ML-r2SCAN+U predicts that Li₂O₄TiV [P2/m] has a shear modulus μ of 84 GPa.
ML-HSE06 + SOC predicts that the interface of Mg₀.₁₈₇₅Zn₀.₈₁₂₅O with aluminum nitride, (10−10) orientation, at the in-plane lattice constant of GaN (remark: this method failed a lab check) has a conduction band offset Ec(AlN) − Ec(Mg₀.₁₈₇₅Zn₀.₈₁₂₅O) of 1.34 eV.
ML-r²SCAN predicts that Ge₈Ir₁₈P₄Y₃ [R-3m] has an estimated bandgap of 0.00 eV.
an ML model of a dielectric-dependent hybrid + SOC predicts that the interface of La₀.₅Y₀.₅InO₃ with SrZr₀.₇₅Hf₀.₂₅O₃, (001) orientation, at the in-plane lattice constant of Ca₀.₅Pb₀.₅HfO₃ (remark: this method failed a lab check) has a valence band offset Ev(La₀.₅Y₀.₅InO₃) − Ev(SrZr₀.₇₅Hf₀.₂₅O₃) of 0.71 eV.
ML-r²SCAN predicts that GeP₄Sr₅ [I4/m] has a bulk modulus K of 44.4 GPa.
ML-r²SCAN gives FeAsS (iron arsenic sulfide) [Pmn2₁] an intraband plasma frequency of 1.70 eV.
ML-r²SCAN gives SrMgAg [P-62m] an intraband plasma frequency of 4.03 eV.
ML-PBEsol + SOC predicts that AsSbSe₂Y₂Zn [I4/mmm] has an intrinsic resistivity at 300 K of 26.1 μΩ-cm.
an ML model of the study of adsorption in HSE06+D4 (starting from r2SCAN's structures) gives a (201)-oriented Ag₅Al₅Y₂ surface [Pmmm] an energy change on hydrogen adsorption using the HSE06 hybrid functional with Grimme's D4 dispersion of -0.69 eV.
ML-r2SCAN+rVV10 gives monolayer titanium trisulfide supported on lead(111) an ideal work of separation (unrelaxed) of 0.50 J/m2.
ML-r2SCAN+rVV10 with HSE06 band edges predicts that Co_Ag in AgIn₃P₂Se₂ [P-4m2] (remark: further charges may be stable) has a (1+/0) CTL above the VBM of 0.69 eV.
ML-r2SCAN+rVV10 gives C₁₄H₁₈PbO₆ [P2₁/c] an effective hole mass of 4.5 m_e.
ML-r²SCAN predicts that AgF₁₁PdSrZn₂ [P1] has a conduction-band effective mass of 5.7 m_e.
ML-r2SCAN+rVV10 predicts that monolayer arsenene supported on molybdenum(111) has an ideal work of separation (unrelaxed) of 4.41 J/m2.
ML-r²SCAN gives nickel antimonide/indium phosphide (100) an interfacial energy γ of 0.81 J/m2.
ML-r²SCAN predicts that Mn₅NaS₈ [P1] has an estimated bandgap of 0.06 eV.
ML-r2SCAN+U gives CoCsMo₂O₆ [C2/c] (evaluated at temperature T = 300 K) a lattice contribution to thermal conductivity in the isotopically pure limit of 1.71 W/(m·K).
ML-r2SCAN+rVV10 with HSE06 band edges predicts that trigonal Mg₄Ta₂O₉(0001) on top of cubic lutetium oxide (100) has a valence band offset Ev(Mg₄Ta₂O₉) − Ev(Lu₂O₃) of -0.77 eV.
ML-HSE gives H₁₀O₄Se₁₂ [P-1] an estimated bandgap of 1.84 eV.
ML-DD-RSH-CAM gives Oᵢ in As₅NdO₁₄ [C2/c] (remark: further charges may be stable; 4f levels left out) a (1+/0) CTL above the VBM of 3.47 eV.
ML-r2SCAN+rVV10 predicts that Zn-Te-In-O glass (cation ratio Zn:Te:In = 37:33:30) (remark: a learned potential made the glass) has a density of 5.97 g cm⁻³.
ML-r²SCAN predicts that Ag₃Ga₂Ge [Cmc2₁] has an intraband plasma frequency of 5.06 eV.
ML-HSE06 on a learned potential's paths predicts that Sr migration by the vacancy mechanism in Sr2Mn2OSe2F2 [I4/mmm] (charge: 2, path: the easiest) has a barrier height for migration of 1.39 eV.
ML-r2SCAN, with HSE06's ε∞ gives InO₃Pb [P4mm] an εs of 18.3.
ML-r2SCAN and r2SCAN+rVV10 gives Bi₈ScSe₄₀Sr₁₆Y₇ [C2] an electronic part of the relative permittivity (εel) of 7.32.
ML-r2SCAN+rVV10 with HSE06 band edges predicts that a cubic scandium trialuminide (111) contact to monoclinic tantalum pentoxide (100) (remark: this method failed a lab check) has an Ec − EF at the interface of 0.43 eV.
ML-HSE gives KNpTe₂ [R-3m] an estimated bandgap of 1.41 eV.
ML-r2SCAN+rVV10 with HSE06 band edges gives monolayer α-In2Se3 (octahedral In down) on Ga(010) (remark: this method failed a lab check) an Ec − EF at the interface of -0.27 eV.
ML-r²SCAN predicts that Cu₆KNaSe₄ [R-3m] has an optical dielectric constant calculated with r2SCAN of 6.63.
an ML model of an optimally tuned hybrid with spin-orbit coupling predicts that HfN₄Zn₂Zr [I-4] has an estimated bandgap of 3.50 eV.
ML-r2SCAN+rVV10 with HSE06 band edges gives tetragonal lead chlorofluoride (001) on top of orthorhombic BaCu₂S₂(001) a valence band offset Ev(PbClF) − Ev(BaCu₂S₂) of -2.99 eV.
ML-r2SCAN+rVV10 gives hexagonal vanadium aluminum carbide (0001)/cubic germanium(100), coincidence cell 4 (remark: this method failed a lab check) an interface separation energy of 3.47 J/m2.